# Learned estimates of DFT results for materials that may not exist

[ML-r2SCAN+rVV10 with HSE06 band edges] film of iridium(100) on gallium arsenate (01-12) (remark: this method failed a lab check): electron barrier = 1.30 eV
[ML-r2SCAN+rVV10 with HSE06 band edges] film of scandium trialuminide (111) on Ag₂SiS₃(001) (remark: this method failed a lab check): electron barrier = 0.89 eV
[ML-r2SCAN+rVV10 with HSE06 band edges] film of lead(111) on indium monosulfide (101) (remark: this method failed a lab check): electron barrier = 0.61 eV
[ML-r2SCAN+rVV10 with HSE06 band edges] film of platinum monogermanide (001) on barium oxide (100) (remark: this method failed a lab check): electron barrier = 0.63 eV
[ML-r2SCAN+rVV10 with HSE06 band edges] film of hexagonal niobium nitride (10-10) on lithium fluoride (100) (remark: this method failed a lab check): electron barrier = 5.58 eV
[ML-r2SCAN+rVV10 with HSE06 band edges] film of platinum manganese (001) on MgO₂H₂(0001), coincidence cell 2 (remark: this method failed a lab check): electron barrier = 2.92 eV
[ML-r2SCAN+rVV10 with HSE06 band edges] P6/mmm YSi2(10-10) on F-43m CdS(100) (remark: this method failed a lab check): electron barrier = 0.47 eV
[ML-r2SCAN+rVV10 with HSE06 band edges] film of YNi₂(100) on HgCdTe₂(001) [zincblende (100)] (remark: this method failed a lab check): electron barrier = -0.32 eV